Machine-learning estimates, not calculations

[ML-r2SCAN+rVV10] pyrite-type CuS₂ (110) on top of bcc Nb (110): W_sep = 4.1 J/m^2
[ML-r2SCAN+rVV10] P63/mmc Ti3Al(0001) on Pm-3m LaPd3(111): W_sep = 3.4 J/m^2
[ML-r2SCAN+rVV10] triclinic HfZrO₄ (001) [baddeleyite (001)] on top of tetragonal TlAlF₄ (001): W_sep = 0.5 J/m^2
[ML-r2SCAN+rVV10] tetragonal AlInAs₂ (100) [zincblende (110)] on top of tetragonal GeO₂ (110): W_sep = 0.9 J/m^2